All results below come from a machine-learned surrogate that estimates what the named method would give; none is a calculation or measurement. Some random noise has been added.

In this work, the attachment energy (one extra neutral interstitial joining a neutral cluster, positive if bound) for Ge (Fd-3m) containing a single N interstitial attached to a single S2V defect at the ML-HSE06 level is 2.3 eV.
ML-r2SCAN | Ag at an interstitial site at the interface that Si(111) forms with Zr2Cu (remark: an idealized interface) | interfacial segregation energy (energy at the preferred interface site, taking the semiconductor interior as zero) | -1.6 eV
The ML-r2SCAN+rVV10 result for the relaxed work of separation (cost per unit area of detaching the film, with the impurity on the more favourable face) of the Au(001)/Si-ended CoSi(111) (FeSi structure) interface after the addition of H impurities at 9.8e14 cm⁻² (remark: this method has passed no lab check, and failed one on pairs that react) is 1.5 J/m2.
Next is a complex of the O monovacancy and Sb occupying one O site at nearest-neighbour separation in La2O3 (P-3m1), where ML-HSE06 puts the defect binding energy (pair and separate parts all uncharged, positive means bound) at about 3.9 eV.
We report the ML-HSE06 defect-pair binding energy (all species neutral, positive for attraction) for the first-neighbour pair formed by an interstitial Hf atom and one Ba atom in place of a host Sn atom in litharge-type SnO as 0.9 eV.
Density functional theory with ML-HSE06 puts the defect binding energy (pair and separate parts all uncharged, positive means bound) for a substitutional S atom paired with the Ta interstitial at nearest-neighbour distance in Ge at 1.8 eV.
For reference, the ML-HSE06 total binding energy (fully separated minus clustered, neutral charge states throughout) for a cluster of one As and one Ge substituted next to a vacancy in Si is 2.42 eV.
The ML-HSE06 data give the neutral binding energy (referenced to the two isolated neutral defects, positive if pairing is favoured) for Ag at a site normally held by Sn and the Te_O substitutional defect side by side in SnO2 (P42/mnm) as 4.0 eV.
As for CaF2 containing the C_F substitutional defect and Ru substituting for Ca as nearest neighbours, the neutral-pair binding energy with ML-HSE06 comes out at 8.4 eV.
Using ML-r2SCAN, we find that the relaxed work of separation (cost per unit area of detaching the film, with the impurity on the more favourable face) for Au(111) on YVO4(100) (zircon structure) with 2.2 atoms/nm² of Cr where the two meet (remark: not checked against measurements) is 0.6 J/m2.
For the Fe_i defect in the interfacial region of CuZn/Ge(111) (remark: an idealized interface), ML-r2SCAN gives the segregation energy per dopant atom as about -1.4 eV.
The ML-HSE06 interstitial trapping energy for interstitial C trapped by the N4V complex in Ge (remark: all defects neutral) is 2.7 eV.
We report the ML-HSE06 neutral-pair binding energy for interstitial S captured by a vacancy left by a missing O atom in GeO2 (P3121) as 5.9 eV.
[ML-HSE06] The binding energy (separated minus paired, all defects neutral) for the S_i defect and the Li-on-Si substitution on neighbouring sites in Si is 3.5 eV.
If you need the neutral-pair binding energy for a single Se atom replacing Si and a single La atom replacing Si in adjacent positions in the Si (Fd-3m) lattice, ML-HSE06 gives about 2.75 eV.
Based on ML-HSE06, the defect-pair binding energy for a defect pair in MoS2 (P63/mmc) with one Br atom in place of a host S atom next to the V_Mo defect (remark: all defects neutral) is estimated at 1.8 eV.
Based on ML-r2SCAN+rVV10, the relaxed film-substrate work of separation for the interface between Pb(001) and Al-ended 211 MAX-type Ti2AlN(0001) containing F impurities at 9.5e14 cm⁻² (remark: this method has passed no lab check, and failed one on pairs that react) is estimated at 0.78 J/m2.
Within ML-HSE06, the overall cluster binding energy (all species neutral, positive when more stable than the fully separated parts) for the vacancy-centred Al3V cluster in Si comes to 3.7 eV.
